* Os3Ti on amorphous ZrO2: ML-r2SCAN (remark: a learned potential made the glass; this method failed a lab check) effective work function 4.27 eV
* Pd/HfO<sub>2</sub> interface: ML-r2SCAN (remark: a learned potential made the glass; this method failed a lab check) effective work function 4.96 eV
* crystalline W<sub>3</sub>YN<sub>4</sub>/Al<sub>2</sub>O<sub>3</sub> interface, with 4.5 interfacial O atoms per nm²: ML-r2SCAN (remark: a learned potential made the glass; this method failed a lab check) effective work function 4.45 eV
* HfIr/HfO<sub>2</sub> interface: ML-r2SCAN (remark: a learned potential made the glass; this method failed a lab check) effective work function 3.75 eV
* crystalline Nb3CoC4 on amorphous HfO2 with 2 O/nm² between them: ML-r2SCAN (remark: a learned potential made the glass; this method failed a lab check) effective work function 4.91 eV
* crystalline Ta<sub>3</sub>NbN<sub>4</sub>/Al<sub>2</sub>O<sub>3</sub> interface: ML-r2SCAN (remark: a learned potential made the glass; this method failed a lab check) effective work function 4.99 eV
* Ga<sub>3</sub>Fe/HfSiO<sub>4</sub> interface: ML-r2SCAN (remark: a learned potential made the glass; this method failed a lab check) effective work function 4.19 eV
* Lu<sub>3</sub>Sn/SiO<sub>2</sub> interface: ML-r2SCAN (remark: a learned potential made the glass; this method failed a lab check) effective work function 3.50 eV
* Rh3Al on amorphous HfO2: ML-r2SCAN (remark: a learned potential made the glass; this method failed a lab check) effective work function 4.42 eV
* Sr<sub>3</sub>Nb/HfO<sub>2</sub> interface: ML-r2SCAN (remark: a learned potential made the glass; this method failed a lab check) effective work function 3.23 eV
* Tl<sub>3</sub>Co/ZrO<sub>2</sub> interface, with 7 interfacial O atoms per nm²: ML-r2SCAN (remark: a learned potential made the glass; this method failed a lab check) effective work function 4.87 eV
* Ti3Ir on amorphous HfSiO4: ML-r2SCAN (remark: a learned potential made the glass; this method failed a lab check) effective work function 3.94 eV